Surrogate-model predictions for real and hypothetical materials (not simulated directly):

Within ML-r2SCAN+rVV10, orthorhombic CaBr₂(100)/orthorhombic PdS₂(001) (remark: this method failed a lab check) is found to have an interfacial work of separation of 0.16 J/m^2.
Within ML-r2SCAN+rVV10, B2 YAg(110)/cubic BaO(100) (remark: this method failed a lab check) is found to have an interfacial work of separation of 1.16 J/m^2.
P42/mnm MoO2(100) on P63/mmc NiSb(10-10) was studied in ML-r2SCAN+rVV10 (remark: this method failed a lab check), where its interfacial work of separation equals 0.46 J/m^2.
Within ML-r2SCAN+rVV10, rhombohedral Sb(0001)/perovskite YCrO₃(001) (remark: this method failed a lab check) is found to have an interfacial work of separation of 0.52 J/m^2.
hexagonal Sc₅Ge₃(0001)/orthorhombic perovskite SrRuO₃(010) was studied in ML-r2SCAN+rVV10 (remark: this method failed a lab check), where its interfacial work of separation equals 5.57 J/m^2.
cubic YZn(110)/tetragonal TiAlN₂(001) [rock salt (100)] was studied in ML-r2SCAN+rVV10 (remark: this method failed a lab check), where its interfacial work of separation equals 2.01 J/m^2.
cubic C(111)/hexagonal Pd₂Si(10-10) was studied in ML-r2SCAN+rVV10 (remark: this method failed a lab check), where its interfacial work of separation equals 4.40 J/m^2.
P-6m2 WN(10-10) on P4mm BaTiO3(100) was studied in ML-r2SCAN+rVV10 (remark: this method failed a lab check), where its interfacial work of separation equals 1.55 J/m^2.